Estimates, from a fitted model

For each compound: ML-estimated lattice thermal conductivity [W/(m K)]; ML-estimated room-temperature thermal conductivity [W/(m K)]; ML-estimated Debye temperature [K]; ML-estimated highest zone-center phonon frequency [cm⁻¹]
PbO0.38Se0.62 (Fm-3m) = 1.27 1.2 167 140
NbCoIn = 6.5 6.9 330 260
ZnAg2GeS4 = 0.70 0.74 254 390
CdZrNi2Sb2 = 2.45 2.6 284 230
CuIn0.3Ga0.7Te2 (I-42d) = 4.13 3.5 215 210
Bi2Se2.5O0.5 = 0.89 0.8 170 320
TlTbS2 (R-3m) = 1.47 1.3 209 250
TiSO = 4.44 4.6 435 600